Machine-learning estimates, not calculations

| Crystal | Method | Work of separation [J/m²] |
|---|---|---|
| film of Hf2S (0001) on SrAg5 (10-10) | ML-predicted r2SCAN+rVV10 | 2.67 |
| film of Co2MnSi (110) on Sc5Si3 (10-10) | ML-predicted r2SCAN+rVV10 | 3.62 |